1. CaO3Se [P2_1/m]: ML-HSE06 electronic polarisability 7.0 Å³ per formula unit